Machine-learning estimates, not calculations

[estimated HSE06] zinc-blende silicon carbide, (V_Si–Cl_C) defect complex (remark: shallow levels aren't counted): E_c − ε(+/0) = 0.62 eV
[estimated HSE06] anatase titanium dioxide, (Ni_Ti–In_Ti) defect complex (remark: shallow levels aren't counted): E_c − ε(+/0) = 2.86 eV
[estimated HSE06] zinc-blende indium phosphide, (Sc_In–P_In) defect complex (remark: shallow levels aren't counted): E_c − ε(2+/+) = 0.41 eV
[ML-HSE06] m-zirconia, (Fe_i–W_Zr) defect complex (remark: shallow levels aren't counted): E_c − ε(3+/2+) = 2.62 eV
[estimated HSE06] baddeleyite-type hafnium oxide, (W_Hf–P_O) defect complex (remark: shallow levels aren't counted): E_c − ε(0/−) = 1.81 eV
[ML-predicted HSE06] wurtzite gallium nitride, (C_i–C_N) defect complex (remark: shallow levels aren't counted): E_c − ε(2+/+) = 3.1 eV
[estimated HSE06] MgO (Fm-3m), Be on Mg's site next to N on O's site (remark: shallow levels aren't counted): E_c − ε(0/−) = 4.19 eV
[surrogate HSE06] beta-gallium oxide (C2/m), (Zn_Ga–P_O) defect complex (remark: shallow levels aren't counted): E_c − ε(−/2−) = 0.93 eV
[estimated HSE06] alpha-alumina, (Cu_Al–Ag_Al) defect complex (remark: shallow levels aren't counted): E_c − ε(+/0) = 7.54 eV